Estimates, from a fitted model

# ML-estimated formation enthalpy [eV/atom]; ML-estimated atomic volume [Å³ per atom]
USO5 is -2.40 14.90
USb3 is -0.48 26.3
U1.1Ti1.9O6 is -3.46 12.44
Pd(NpO3)2 is -2.72 13.09
Na3US3N (space group Pmn2_1) is -1.36 21.5
USn2 is -0.33 25.9
Li4Sc5U is 0.01 23.5
PaTe4 is -0.70 32.3
SrUS3 is -2.07 24.5
uranium sesquioxide (U2O3) is -3.39 14.75
PuZr6 is -0.07 23.5
Th2Ir (space group I4/mmm) is -0.73 26.9
HoTh is -0.05 32.1
UAg2O4 is -1.97 14.49
Pu5Fe3 is -0.09 19.54
Th2Mn2In2O11 is -2.71 12.61